Rough figures, taken from calculations and perturbed at random

Q: What does approximate HSE06 give for N at a site normally held by O next to one Ca atom in place of a host Hf atom in monoclinic HfO2 (remark: the host may rearrange around Ca_Hf–N_O(+5); Ca_Hf–N_O(+5) may not be converged; the host may rearrange around Ca_Hf(0); N_O(+5) may not be converged)?
A: The binding energy (positive if they attract) (Ca_Hf(0) + N_O(+5) → Ca_Hf–N_O(+5)) is 1.28 eV.

Q: What does approximate HSE06 give for the V_Si defect immediately neighbouring interstitial O in 4H-SiC (P63mc) (remark: v_Si–O_i(0) can rearrange into a lower defect; v_Si–O_i can rearrange into a lower defect; v_Si can rearrange into a lower defect)?
A: The neutral-state association energy is 3.38 eV.

Q: What does approximate HSE06 give for the C interstitial in the first coordination shell of C at a site normally held by Si in silicon (remark: at or just beyond a band edge in HSE06)?
A: The transition level above valence band (+1/0) is 0.54 eV.

Task: estimate the approximate HSE06 result for a single As atom replacing N in the first coordination shell of the C_N substitutional defect in wurtzite GaN.
Answer: binding energy of the complex formed via As_N(+1) + C_N(0) → As_N–C_N(+1) 1.34 eV

Q: What does approximate HSE06 give for the Ca_Zr-N_O complex in monoclinic ZrO2?
A: The +2/+1 level, VBM-referenced is 1.51 eV.

Q: What does approximate HSE06 give for S at a site normally held by Ge as a nearest neighbour of the Si_Ge substitutional defect in germanium?
A: The pair binding energy for a Fermi level at the valence band's top is 0 eV.

Task: estimate the approximate HSE06 result for substitutional Ga on the Hf sublattice beside Al replacing a Zr atom in HfZrO4 (Pc) (an ordered alloy).
Answer: binding energy at E_F = mid-gap 0.04 eV

Q: What does approximate HSE06 give for the V_Al defect with C substituting for Al as its nearest neighbour in sapphire (Al2O3) (remark: C_Al–v_Al(-3) may not be converged; C_Al–v_Al(-4) may not be converged)?
A: The thermodynamic charge transition level (-3/-4) from the valence band is 6.64 eV.